Within ML-r2SCAN+rVV10, Tl2O2ICl (Pmm2, #25) is found to have a hole mass of 0.86 m_e.

YTaRh2As2 (Pmn21, #31) was studied in ML-DFT (r2SCAN), where its hole mass equals 0.71 m_e.

CsBa4Ag7Se8 (P21/c, #14) was studied in ML-r2SCAN+rVV10, where its hole mass equals 0.97 m_e.

LaSmSiO5 (P-1) was studied in ML-r2SCAN+rVV10, where its hole mass equals 3.19 m_e.

Fr2KCrH6 (Fm-3m) was studied in ML-DFT (r2SCAN), where its hole mass equals 34 m_e.

Within ML-DFT (r2SCAN), BaAg2ZrSeS3 (P1) is found to have a hole mass of 0.50 m_e.

Within ML-DFT (r2SCAN), K2FeC4O4 (Fddd, #70) is found to have a hole mass of 17.3 m_e.

Within ML-r2SCAN+rVV10, Ba6Cd4As5P20 (P-1, #2) is found to have a hole mass of 1.57 m_e.

Within ML-DFT (r2SCAN), NaIF6 (R-3, #148) is found to have a hole mass of 11.9 m_e.

Ba16Hf8S35 (C2, #5) was studied in ML-r2SCAN+rVV10, where its hole mass equals 3.3 m_e.

C4H14F6N8S2Si (P-1, #2) was studied in ML-r2SCAN+rVV10, where its hole mass equals 8.3 m_e.

GaBi2SbO7 (P-1, #2) was studied in ML-r2SCAN+U, where its hole mass equals 3.13 m_e.